Rough figures, taken from calculations and perturbed at random

4H-SiC, first-neighbour pair formed by a single Sc atom replacing Si and an extra O atom between lattice sites by approximate HSE06 => neutral binding energy 1.82 eV
m-ZrO2, 1NN complex of an extra O atom between lattice sites with Si substituting for Zr by approximate HSE06 => charge-neutral pair binding energy 0.54 eV
monoclinic HfO2, Sc substituting for Hf directly beside Zr at a site normally held by Hf by approximate HSE06 => binding energy of the neutral pair -0.47 eV
SiGe, ordered as zinc blende (the real alloy is random), nearest-neighbor pair of a F_i interstitial and a missing germanium atom by approximate HSE06 (remark: v_Ge–F_i can rearrange into a lower defect; v_Ge(-1) can rearrange into a lower defect; F_i can rearrange into a lower defect) => binding energy (positive if they attract) (v_Ge(-1) + F_i(-1) → v_Ge–F_i(-2)) 2.42 eV
ZB GaAs, nearest-neighbour pair of the Mg-on-Ga substitution and As on the Ga sublattice by approximate HSE06 => binding energy (positive if they attract) (As_Ga(+2) + Mg_Ga(-1) → As_Ga–Mg_Ga(+1)) 0.41 eV